Q: What does ML-DD-RSH-CAM give for C_O in BaGeSi₃O₉ (space group P6̄c2) (remark: further charges may be stable)?
A: The (0/-1) acceptor level above the valence band is 4.96 eV.

Task: estimate the ML-DD-RSH-CAM result for Hᵢ in PdGeS₃ (space group C2/m) (remark: further charges may be stable).
Answer: (0/-1) acceptor level above the valence band 2.32 eV

Q: What does ML-DD-RSH-CAM give for Ba vacancy in Ba2SnSiAs4 (space group I-4) (remark: further charges may be stable)?
A: The (0/-1) acceptor level above the valence band is 0.03 eV.

Q: What does ML-DD-RSH-CAM give for V_N in ZrTaN₃ (space group P1) (remark: further charges may be stable)?
A: The (0/-1) acceptor level above the valence band is 2.32 eV.

Task: estimate the ML-DD-RSH-CAM result for Li_Fe in FeZrTa₂O₈ (space group P2) (remark: further charges may be stable).
Answer: (0/-1) acceptor level above the valence band 2.14 eV

Task: estimate the ML-HSE06 result for Li_Mg in Ge₇MgTe₈ (space group F4̄3m) (remark: further charges may be stable).
Answer: (0/-1) acceptor level above the valence band 0.00 eV

Task: estimate the ML-r2SCAN+rVV10 with HSE06 band edges result for V_Cu in SrCu₂S₂ (space group I4/mmm) (remark: further charges may be stable).
Answer: (0/-1) acceptor level above the valence band 0.00 eV

Q: What does ML-r2SCAN with HSE06 band edges give for C_P in ordered BeSiAs₁.₅P₀.₅ (space group C2) (remark: further charges may be stable)?
A: The (0/-1) acceptor level above the valence band is 0.05 eV.